# Estimates from a network trained on simulations for materials that may not exist (not first-principles results)

Within ML-r²SCAN, a MgCdCa2O4(1 2 0) slab [Pmn21] is found to have a surface energy of 0.94 J/m2.